Learned estimates of DFT results for materials that may not exist (not first-principles results)

According to ML-r2SCAN, La7Ir5Pb3Au4 in C2/m has a resistivity ρ at 300 K of 128 μΩ cm. At the ML-HSE06 level, the (010) face of CuKF₃ in No. 12 (from the bulk band edges) shows a valence band maximum below the vacuum level of 7.46 eV. At the ML-r²SCAN+rVV10 level, CeNa₂Cs₂S₄ in No. 12 shows a B0 of 30.4 GPa. According to ML-r²SCAN+rVV10, AuSn(101̄0) deposited on InGaO₃(101̄0) (remark: this method failed a lab check) has a work of separation of 1.04 J/m2. According to ML-r²SCAN+rVV10, bilayer HfCu₂Te₄ (remark: this method failed a lab check) has a work of separation of 0.356 J/m2. At the ML-r2SCAN level, the (130) face of Sn₂PdMg₄ in No. 65 shows a WF of 3.92 eV. At the ML-r²SCAN+rVV10 level, InK₃O₃ in No. 63 shows a CBM effective mass of 0.44 m_0. According to ML-r2SCAN, amorphous Mo₀.₄₃Ta₀.₄Ni₀.₁₇ alloy (remark: a learned potential made the glass) has a formation energy per atom of 0.15 eV/atom. At the ML-r2SCAN level, amorphous Ti71Si23Al6 oxynitride with 20% N (remark: a learned potential made the glass) shows a formation energy per atom of -2.50 eV/atom. At the ML-r²SCAN+rVV10 level, YAsP₄ in No. 11 shows an effective mass (holes) of 0.70 m_0. According to ML-r2SCAN, lithium in aluminum at 900 K has a free energy of grain boundary segregation of -0.20 eV. At the ML-r²SCAN+rVV10 with HSE06 band edges level, R-3 BiI3(0001) on P-3m1 La2O2S(0001) shows a valence band step from La₂O₂S to BiI₃ of -1.14 eV. At the ML-r²SCAN+rVV10 level, ScYTe₃ in No. 63 shows a B0 of 55 GPa. According to ML-HSE06+SOC, the InₓAl₁₋ₓAs (x = 0.5)/Cd₀.₁₂₅Mg₀.₈₇₅S₀.₆₂₅Se₀.₃₇₅ interface grown on InP(001) (remark: this method failed a lab check) has a valence band step from Cd₀.₁₂₅Mg₀.₈₇₅S₀.₆₂₅Se₀.₃₇₅ to In₀.₅Al₀.₅As of 1.66 eV. At the ML-r²SCAN+rVV10 with HSE06 band edges level, SrSn(010) on GeAsSe(001) (remark: this method failed a lab check) shows an n-type barrier height of 0.63 eV. At the ML-r²SCAN+rVV10 level, C2/m TaAs2(20-1) on C2/c CaAl4O7(100) (remark: this method failed a lab check) shows a work of separation of 0.56 J/m2.